Estimates, from a fitted model

For each compound: ML-estimated enthalpy of formation [eV/atom]; ML-estimated thermal conductivity [W/(m K)]; ML-estimated Debye temperature [K]
KSeO3, -1.35 1.3 243
BaMn2Br4Cl2, -1.77 0.71 165
SbOI, -0.93 1.5 157
FeH2SeO5, -1.13 2.9 360
Sc5Br3, -1.23 2.2 281
RbIF4, -2.00 0.69 162
LiEuBH6, -0.46 3.2 384
Ta0.25Sb0.75C0.93, 0.27 18 275
RuAu6, 0.16 25 162
SnPtSe2S2, -0.44 5.1 223
Fe4O11V2, -1.97 5.1 521
Lu2S2Te [I4/mmm], -2.01 2.8 211
SrHfAlP3, -1.19 2.2 340
Hf2Cu3 [I4/mmm], -0.15 23 288
K2Ti2O5, -2.91 2.8 425
Cs5Al3Cl14, -2.18 0.60 140
Ba(RbO)2, -1.87 1.3 200
C6Cl3O2, -0.19 3.0 206
La4O3 [I-43d, #220], -2.62 12 252
CaIrF6, -2.58 1.7 208
Fe2PI3Cl6, -0.77 0.9 144
Zr3P [Pm-3n, #223], -0.97 4.1 300
Sb3Pd, -0.28 12 210
HoCe, -0.06 10 142
Se0.71Te0.29, -0.02 1.4 158
RuBi2 [Pnnm, #58], 0.08 3.4 212
CeLiF4, -4.02 2.7 382
La2NiBr8, -1.82 0.62 166
Se6Cl2O11, -0.81 2.1 222
HoPt, -1.19 31 209
Fe2CuSO7, -1.50 3.8 427
SnCl4, -1.07 1.3 135